Learned estimates of DFT results (not calculations):

ML-DFT-r2SCAN gives In8CoRe2Mo2 (space group Pm-3m, #221) an absorptive part of the interband relative permittivity at 0.75 eV of 37.
ML-DFT-r2SCAN gives a neutral carbon monovacancy in MgB2C2 (space group Cmce, #64) (C-rich) an E_f (unrelaxed) of 4.5 eV.